ML-r²SCAN predicts that the (010) surface of InSc7N8 (Cm) has a surface energy of 1.86 J/m².